Learned estimates of DFT results for materials that may not exist (not first-principles results):

[ML-r2SCAN+rVV10] amorphous silicon boron aluminum oxynitride (B/(Si+B+Al) = 0.35, Al/(Si+B+Al) = 0.19, N/(N+O) = 0.48) (remark: a learned potential made the glass): Young modulus = 130 GPa
[ML-r²SCAN] amorphous Al0.56Co0.03Ge0.41 (remark: a learned potential made the glass; the modulus is about 15% above a fully relaxed glass's): Young modulus = 89 GPa
[ML-r2SCAN+rVV10] amorphous Hf0.52Te0.48O2 (remark: a learned potential made the glass): Young modulus = 75 GPa
[ML-r2SCAN+rVV10] amorphous Ti0.46Hf0.19Zr0.18Y0.17O1.92 (remark: a learned potential made the glass): Young modulus = 131 GPa